Neither calculated nor measured, every value below is a machine-learned model's estimate of what the named method would find. Some random noise has been added.

Modelling a film of Co(0001) on CrB-type VB(111) with 1/4 ML of nitrogen at the interface (remark: this method has passed no lab check, and failed one on pairs that react) with ML-r2SCAN+rVV10, one finds that the work of separation after relaxation is 3.63 J/m^2.
Our ML-r2SCAN estimate of the segregation energy (negative when the best interface site is more stable than a site inside the semiconductor) for phosphorus at a site normally held by Ge sitting between the Yb3Si5 film and the Ge(001) surface (remark: an idealized interface) is about -0.6 eV.
The value we adopt for the ML-HSE06 binding energy (positive if they attract) (between neutral defects) of Co on Zn's site next to interstitial Cr in ZnTe (F-43m) is 1.7 eV.
Evaluating the association energy (energy released on pairing) for neutral pair from neutral constituents for the O–Sr complex (O_N–Sr_B) in h-BN (P6_3/mmc) with ML-HSE06 gives 6.06 eV.
Property: E_bind (> 0 is attractive) for neutral pair from neutral constituents; system: the Li_Ge-Ni_i associate in zincblende SiGe (F-43m, no. 216, long-range-ordered alloy); ML-HSE06 value: 3.5 eV.
The predicted interfacial segregation energy (energy at the preferred interface site, taking the semiconductor interior as zero) for the Zr2Si/Ge(111) interface with a single manganese interstitial (remark: an idealized interface), using ML-r2SCAN, is -3.0 eV.
